Estimated by a model fitted to DFT

Task: estimate the estimated r2SCAN+rVV10 result for PaAs2 (001) on top of HfB2 (11-20).
Answer: work of separation 2.1 J/m²

Task: estimate the estimated r2SCAN+rVV10 result for Hf (10-10) on top of LiTl (110).
Answer: work of separation 2.1 J/m²